Estimates from a network trained on simulations for real and hypothetical materials (not first-principles results):

[an ML model of a learned potential] amorphous Al92Ti8 oxide: density = 3.02 g/cm³
[ML-r2SCAN] Y2NiRhSn4 (Amm2): formation energy = -0.66 eV/atom